Properties predicted by machine learning for known or invented materials.

Compound	Space group	Theory	Surface energy γ [J/m2]
(111)-oriented Ni₁₃W₃ surface	Amm2	ML-r²SCAN	2.61